Machine-learning estimates, not calculations

With ML-r2SCAN+rVV10, we obtain for the body-centered cubic Mo(110)/TaN(10$\bar{1}$1) [P$\bar{6}$2m] interface a work of separation W$_{sep}$ of 4.14 J/m².